Estimated by a model fitted to DFT

- h-BN (space group P63/mmc), first-neighbour pair formed by a single Ga atom replacing B and the C-on-B substitution: estimated HSE06 (remark: shallow levels aren't counted) transition level above valence band (-1/-2) 5.55 eV
- zircon-type HfSiO4, Mo on Hf's site next to Nb on Hf's site: ML-predicted HSE06 (remark: shallow levels aren't counted) energy of the -3/-4 transition above the valence band top 6.99 eV
- zircon (ZrSiO4), Hf-on-Si substitution paired with Zn on the Zr sublattice at nearest-neighbour distance: surrogate HSE06 (remark: shallow levels aren't counted) +1/0 charge-state transition energy above the VBM 0.36 eV
- monoclinic HfO2, La on Hf's site next to interstitial O: estimated HSE06 (remark: shallow levels aren't counted) -1/-3 charge-state transition energy above the VBM 2.69 eV
- c-Si, interstitial Co next to interstitial N: surrogate HSE06 (remark: shallow levels aren't counted) ε(+1/0) − E_V 0.19 eV
- monoclinic ZrO2 (space group P21/c), one N atom in place of a host O atom paired with Sn at a site normally held by Zr at nearest-neighbour distance: surrogate HSE06 (remark: shallow levels aren't counted) thermodynamic charge transition level (+4/+3) from the valence band 1.24 eV
- HfZrO4 (space group Pc), Sc substituting for Zr in the first coordination shell of the Si_Hf substitutional defect, an ordered alloy: ML-HSE06 (remark: shallow levels aren't counted) 0/-1 thermodynamic level (from VBM) 1.14 eV
- wurtzite AlN (space group P63mc), In_Al substitution paired with a La atom occupying an Al site: ML-estimated HSE06 (remark: shallow levels aren't counted) ε(+2/+1) above the valence band maximum 0.05 eV
- α-GaN, Zn substituting for Ga with interstitial C as its nearest neighbour: ML-estimated HSE06 (remark: shallow levels aren't counted) +1/0 ionization level above the VBM 1.84 eV
- beta-Ga2O3, complex of Cl at an interstitial site and Sn on the Ga sublattice at nearest-neighbour separation: ML-predicted HSE06 (remark: shallow levels aren't counted) ε(+2/+1) − E_V 2.31 eV
- 4H-SiC (space group P63mc), nearest-neighbor pair of F replacing a Si atom and Be on the C site: ML-estimated HSE06 (remark: shallow levels aren't counted) +1/0 level, VBM-referenced 1.21 eV
- MgO (space group Fm-3m), nearest-neighbor pair of interstitial K and N replacing an O atom: ML-estimated HSE06 (remark: shallow levels aren't counted) +2/+1 level relative to the VBM 0.66 eV
- alpha-quartz SiO2 (space group P3221), S at a site normally held by O and Sr on the Si sublattice side by side: ML-estimated HSE06 (remark: shallow levels aren't counted) transition level above valence band (+1/0) 2.66 eV
- wurtzite BeO, Sc_Be-Si_O complex: surrogate HSE06 (remark: shallow levels aren't counted) +3/+2 level relative to the VBM 2.4 eV
- wurtzite ZnO (space group P63mc), single Zn interstitial as a nearest neighbour of Sn substituting for Zn: ML-estimated HSE06 (remark: shallow levels aren't counted) transition level for +4/+2 relative to the VBM 1.45 eV
- germanium, Pd in place of one Ge atom next to a Sb atom occupying a Ge site: surrogate HSE06 (remark: shallow levels aren't counted) E(+1/0) − E_VBM 0.17 eV
- bulk 2H-WSe2, Mg on W's site next to Ti on W's site: surrogate HSE06 (remark: shallow levels aren't counted) -2/-3 thermodynamic level (from VBM) 1.36 eV
- zinc-blende ZnSe (space group F-43m), nearest-neighbor pair of a chlorine interstitial and a Hf_Zn substitution: surrogate HSE06 (remark: shallow levels aren't counted) thermodynamic charge transition level (+1/0) from the valence band 2.27 eV
- bulk 2H-MoS2, substitutional Zn on the Mo site directly beside one Fe atom in place of a host Mo atom: ML-estimated HSE06 (remark: shallow levels aren't counted) transition level above valence band (-2/-3) 1.14 eV
- rhombohedral LaAlO3, Mg on Al's site next to Zr on La's site: estimated HSE06 (remark: shallow levels aren't counted) location of ε(+2/+1) above the valence band edge 0.17 eV
- bixbyite In2O3, Ga_In-Li_In complex: ML-estimated HSE06 (remark: shallow levels aren't counted) +1/0 level relative to the VBM 0.72 eV
- zinc-blende SiGe, Cr on the Si site beside a Bi_Si substitution, an ordered alloy: surrogate HSE06 (remark: shallow levels aren't counted) ε(+1/0) above the valence band maximum 0.65 eV
- rutile TiO2 (space group P42/mnm), complex of Ba at a Ti site and Mn at a Ti site: ML-estimated HSE06 (remark: shallow levels aren't counted) energy of the +1/0 transition above the valence band top 0.73 eV
- cubic Sc2O3 (space group Ia-3), complex of Lu in place of one Sc atom and N replacing an O atom: ML-HSE06 (remark: shallow levels aren't counted) +1/0 thermodynamic level (from VBM) 1.91 eV
- InGaZnO4 (space group P2/m), Sc_In substitutional defect directly beside one Te atom in place of a host O atom, an ordered alloy: ML-HSE06 (remark: shallow levels aren't counted) +2/0 charge-state transition energy above the VBM 1.27 eV
- alpha-Al2O3 (space group R-3c), complex of an As atom occupying an O site and Mg in place of one Al atom: estimated HSE06 (remark: shallow levels aren't counted) E(+4/+3) − E_VBM 1.05 eV
- β-Si3N4 (space group P63/m), Zr replacing a Si atom beside substitutional K on the Si sublattice: ML-estimated HSE06 (remark: shallow levels aren't counted) transition level above valence band (+1/0) 0.98 eV
- diamond, B substituting for C paired with a Ti atom occupying a C site: ML-estimated HSE06 (remark: shallow levels aren't counted) E(+1/0) − E_VBM 0.66 eV
- zinc-blende GaAs (space group F-43m), nearest-neighbour configuration of Se substituting for As and Ti substituting for Ga: estimated HSE06 (remark: shallow levels aren't counted) transition level above valence band (+1/0) 1.33 eV
- fluorite CeO2, Sb on Ce's site next to Zn on Ce's site: ML-estimated HSE06 (remark: shallow levels aren't counted) +1/-1 ionization level above the VBM 0.96 eV
- CuAu-type InGaAs2, vacant As site as a nearest neighbour of the Ga vacancy, an ordered alloy: ML-estimated HSE06 (remark: shallow levels aren't counted) thermodynamic charge transition level (0/-2) from the valence band 0.42 eV
- CaF2 (space group Fm-3m), vacancy of Ca next to interstitial Ni: ML-predicted HSE06 (remark: shallow levels aren't counted) +1/0 level, VBM-referenced 1.9 eV